Estimates from a network trained on simulations for real and hypothetical materials:

With ML-RPBE, we obtain for the (20-21) surface of BaNi2 (P6/mmm) a RPBE-calculated hydrogen adsorption energy ΔE_H* of -0.50 eV.
Calculations on CsZr<sub>2</sub>N<sub>3</sub> (P-3m1, trigonal) (at 300 K) with ML-r²SCAN yield an isotopically pure lattice thermal conductivity of 8.2 W/(m·K).
With ML-r²SCAN, we obtain for the ScB<sub>2</sub>–CdZnTe<sub>2</sub>(110) interface an interfacial energy γ of 1.10 J/m2.
Calculations on SrMg2GeSi (I4mm) with ML-r²SCAN yield a modulus of elasticity in shear of 40.7 GPa.
Calculations on Cd(10-10) on Li<sub>3</sub>NbO<sub>4</sub>(100) with ML-r2SCAN+rVV10 with HSE06 band edges (remark: this method failed a lab check) yield an n-SBH of 1.29 eV.
Calculations on the BaSi<sub>6</sub>–Si(110) interface with ML-r²SCAN yield an interfacial energy γ of 0.45 J/m2.
Calculations on a NiAl(110)/InTaO<sub>4</sub>(010) stack with ML-r2SCAN+rVV10 (remark: this method failed a lab check) yield a work of separation of 1.49 J/m2.
Calculations on Al<sub>3</sub>Ti<sub>4</sub>V<sub>2</sub>NbO<sub>20</sub> (C2/m, monoclinic) with ML-r²SCAN yield an estimated E<sub>g</sub> of 2.14 eV.
Calculations on Nb<sub>5</sub>N<sub>6</sub>(10-12) on top of ZrS(001) with ML-r2SCAN+rVV10 (remark: this method failed a lab check) yield a work of separation of 1.56 J/m2.
Calculations on RbCr(Se<sub>2</sub>O<sub>4</sub>)<sub>2</sub>·2H<sub>2</sub>O (C2/m, monoclinic) with ML-r2SCAN+U and HSE06 yield a static dielectric constant κ of 6.34.
Calculations on CaZrO<sub>3</sub>(100) surface (P2<sub>1</sub>/m, monoclinic) with ML-RPBE yield a RPBE-calculated hydrogen adsorption energy ΔE_H* of 1.70 eV.
With ML-r²SCAN, we obtain for MgHfB4 (Immm) an average linear thermal expansivity at T = 300 K of 6.7 ppm/K.
With ML-r2SCAN+rVV10 with HSE06 band edges, we obtain for the ScN(100)/MgCN<sub>2</sub>(11-20) interface a VBM of ScN relative to MgCN<sub>2</sub> of 1.80 eV.
Calculations on Rb<sub>6</sub>Mg<sub>3</sub>AlGe<sub>2</sub>O<sub>12</sub> (Pm, monoclinic) with ML-HSE06, on the structure from r2SCAN+U yield a clamped-ion dielectric permittivity ε(∞) of 2.65.
With ML-r2SCAN with HSE06 band edges, we obtain for the ScB<sub>2</sub>–Si(001) interface, with In segregation (remark: this method failed a lab check) an n-SBH of 0.37 eV.
Calculations on CaGe2 on AlN(000-1) with ML-r2SCAN with HSE06 band edges (remark: this method failed a lab check) yield an n-SBH of 3.07 eV.
With ML-r2SCAN+rVV10 with HSE06 band edges, we obtain for PrCd(110) on HfZrS<sub>4</sub>(101) (P-1) [baddeleyite (-101)] (remark: this method failed a lab check; 4f levels left out) an n-SBH of 0.13 eV.
Calculations on SrWO<sub>4</sub>(110) surface (P2/c, monoclinic) (from the bulk band edges) with ML-r²SCAN yield an ionization potential of 7.02 eV.
With ML-r²SCAN, we obtain for an amorphous SiO<sub>2</sub>/HfO<sub>2</sub> stack with an oxide layer whose cations are 75% lutetium and 25% scandium (remark: a learned potential made the glass; this method failed a lab check; the HfO2 is largely crystalline) a threshold voltage shift of -0.216 V.
With ML-r²SCAN, we obtain for amorphous Hf61Zr26Ti13 oxide (remark: a learned potential made the glass) an ε<sub>s</sub> of 21.4.
With ML-r²SCAN, we obtain for Ti<sub>2</sub>V<sub>2</sub>Sc<sub>2</sub>Mg (P-6, hexagonal) an estimated E<sub>g</sub> of 0.00 eV.
Calculations on monolayer MoSSe (Se side down) on AuAl2(111) with ML-r2SCAN+rVV10 with HSE06 band edges (remark: this method failed a lab check) yield an n-SBH of 0.73 eV.
With ML-r2SCAN+rVV10 with HSE06 band edges, we obtain for the calcium vacancy in CdCaTe<sub>2</sub> (R3m, rhombohedral) (in the growth that favours it most) (remark: further charges may be stable) a formation energy for E<sub>F</sub> in the middle of the band gap of 1.04 eV.
With ML-r²SCAN, we obtain for Tl<sub>2</sub>Zr<sub>3</sub>S<sub>6</sub> (C2/m, monoclinic) an enthalpy of formation of -1.50 eV per atom.